Values estimated by a neural network for possibly hypothetical materials

interface of Si0.3125Ge0.6875 with Si0.5Ge0.5 on Si0.25Ge0.75(001); ML-HSE06 + spin-orbit coupling (remark: this method failed a lab check); electron barrier from the first layer into the second: -0.20 eV
interface of In0.875Ga0.125As with In0.125Ga0.875As on In0.5625Al0.4375As(001); ML-HSE06 + spin-orbit coupling (remark: this method failed a lab check); electron barrier from the first layer into the second: 0.26 eV
interface of Si0.90625Sn0.09375 with Si0.21875Ge0.78125 on Si0.75Ge0.25(001); ML-HSE06 + spin-orbit coupling (remark: this method failed a lab check); electron barrier from the first layer into the second: 0.31 eV
Zn0.5625Mg0.4375S0.6875Se0.3125/Hg0.125Mg0.875S on ZnSe(001); ML-HSE06 + spin-orbit coupling (remark: this method failed a lab check); electron barrier from the first layer into the second: -0.36 eV
interface of In0.5625Al0.4375As0.875P0.125 with In0.625Ga0.375As on In0.3125Al0.6875As(001); ML-HSE06 + spin-orbit coupling (remark: this method failed a lab check); electron barrier from the first layer into the second: -0.57 eV
interface of In0.375Ga0.625As0.4375P0.5625 with Si0.53125Ge0.46875 on Ge(110); ML-HSE06 + spin-orbit coupling (remark: this method failed a lab check); electron barrier from the first layer into the second: -0.16 eV
interface of InAs0.5Sb0.5 with In0.125Al0.875As0.125Sb0.875 on AlP0.125Sb0.875(110); ML-HSE06 + spin-orbit coupling (remark: this method failed a lab check); electron barrier from the first layer into the second: 0.93 eV
interface of CdSe with In0.3125Al0.6875As0.1875Sb0.8125 on In0.125Al0.875Sb(001); ML-HSE06 + spin-orbit coupling (remark: this method failed a lab check); electron barrier from the first layer into the second: 1.07 eV
interface of AlAs0.9375P0.0625 with Al0.4375Ga0.5625As on AlP0.75Sb0.25(001); ML-HSE06 + spin-orbit coupling (remark: this method failed a lab check); electron barrier from the first layer into the second: 0.32 eV
interface of ZnSe with Al0.9375Ga0.0625As on AlP(001); ML-HSE06 + spin-orbit coupling (remark: this method failed a lab check); electron barrier from the first layer into the second: -0.17 eV
interface of Al0.8125Ga0.1875As with In0.375Al0.625P on Al0.625Ga0.375As(001); ML-HSE06 + spin-orbit coupling (remark: this method failed a lab check); electron barrier from the first layer into the second: -0.20 eV
interface of Cd0.5Mg0.5Se with AlAs0.5Sb0.5 on InP(001); ML-HSE06 + spin-orbit coupling (remark: this method failed a lab check); electron barrier from the first layer into the second: 0.64 eV
interface of In0.25Ga0.75As with InAs on GaAs0.625Sb0.375(001); ML-HSE06 + spin-orbit coupling (remark: this method failed a lab check); electron barrier from the first layer into the second: -0.27 eV
interface of Hg0.3125Cd0.6875Te with Cd0.875Mg0.125Se0.1875Te0.8125 on CdTe(001); ML-HSE06 + spin-orbit coupling (remark: this method failed a lab check); electron barrier from the first layer into the second: 0.35 eV
interface of AlAs0.125Sb0.875 with CdS on GaSb(110); ML-HSE06 + spin-orbit coupling (remark: this method failed a lab check); electron barrier from the first layer into the second: -1.28 eV
In0.4375Ga0.5625As0.9375Sb0.0625/In0.8125Ga0.1875As on InP(001); ML-HSE06 + spin-orbit coupling (remark: this method failed a lab check); electron barrier from the first layer into the second: -0.14 eV
interface of In0.4375Al0.5Ga0.0625P with GaAs0.75P0.25 on InP(001); ML-HSE06 + spin-orbit coupling (remark: this method failed a lab check); electron barrier from the first layer into the second: -0.23 eV
interface of In0.1875Al0.8125Sb with Al0.25Ga0.75As on GaAs(110); ML-HSE06 + spin-orbit coupling (remark: this method failed a lab check); electron barrier from the first layer into the second: 0.44 eV
In0.3125Ga0.6875As0.0625P0.9375/Zn0.6875Cd0.3125Se on InP(001); ML-HSE06 + spin-orbit coupling (remark: this method failed a lab check); electron barrier from the first layer into the second: -0.15 eV
interface of Al0.1875Ga0.8125As with MgS0.8125Se0.1875 on Ge(110); ML-HSE06 + spin-orbit coupling (remark: this method failed a lab check); electron barrier from the first layer into the second: 0.28 eV
interface of InP with MgS0.5625Te0.4375 on In0.25Al0.125Ga0.625As(110); ML-HSE06 + spin-orbit coupling (remark: this method failed a lab check); electron barrier from the first layer into the second: 0.72 eV
interface of AlAs with Zn0.1875Mg0.8125Se on AlAs(001); ML-HSE06 + spin-orbit coupling (remark: this method failed a lab check); electron barrier from the first layer into the second: -0.01 eV
interface of In0.3125Ga0.6875As with In0.25Al0.75As0.5625Sb0.4375 on InP(001); ML-HSE06 + spin-orbit coupling (remark: this method failed a lab check); electron barrier from the first layer into the second: 0.95 eV
interface of Al0.5Ga0.5As with AlAs0.1875P0.8125 on GaAs(001); ML-HSE06 + spin-orbit coupling (remark: this method failed a lab check); electron barrier from the first layer into the second: -0.63 eV